Surrogate-model predictions

Within ML-estimated r²SCAN+rVV10, P63mc MoN(10-10) on I-42m Cu2CdGeSe4(001) (remark: this method failed a lab check: work of separation) is found to have a work of separation W_sep of 0.9 J m⁻².

a LaCuOSe(101)/MoO3(100) junction was studied in ML-estimated r²SCAN+rVV10, where its work of separation W_sep equals 0.7 J m⁻².